Estimated by a model fitted to DFT

When In replacing Hf neighboring Ta replacing Hf (In_Hf–Ta_Hf) in polar orthorhombic hafnium(IV) oxide (space group Pca21, orthorhombic) is calculated with ML-estimated HSE (remark: shallow levels aren't counted), the transition level above valence band (+2/+1) is 0.33 eV.
We ran ML-HSE on I replacing O neighboring Te replacing O (I_O–Te_O) in cubic yttrium sesquioxide (space group Ia-3, cubic) (remark: shallow levels aren't counted) and found that its transition level above valence band (+1/-1) is 4.74 eV.
We ran ML-estimated HSE on Ca replacing C neighboring the H interstitial (Ca_C–H_i) in 3C-carborundum (remark: shallow levels aren't counted) and found that its transition level above valence band (+3/+2) is 0.2 eV.
When P replacing Al neighboring the O vacancy (P_Al–V_O) in α-aluminum(III) oxide is calculated with ML-predicted HSE (remark: shallow levels aren't counted), the transition level above valence band (-2/-3) is 7.05 eV.
When Nb replacing In neighboring the H interstitial (Nb_In–H_i) in indium monophosphide is calculated with surrogate HSE (remark: shallow levels aren't counted), the transition level above valence band (+1/0) is 1.34 eV.
When P replacing Zr neighboring the O vacancy (P_Zr–V_O) in baddeleyite (zirconium(IV) oxide) is calculated with estimated HSE (remark: shallow levels aren't counted), the transition level above valence band (+1/0) is 4.05 eV.
We ran ML-predicted HSE on interstitial Ga next to interstitial H in InGaZnO4 (space group P2/m) (an ordered alloy) (remark: shallow levels aren't counted) and found that its transition level above valence band (+2/0) is 2.97 eV.
When Fe replacing Al neighboring the Li interstitial (Fe_Al–Li_i) in aluminium nitride is calculated with ML-HSE (remark: shallow levels aren't counted), the transition level above valence band (+1/0) is 2.45 eV.